Crystal & Functional & Remark & Static dielectric constant \\
\hline
Te0.65Ti0.26Nb0.09O2.04 glass & ML-r2SCAN & a learned potential made the glass & 24.6 \\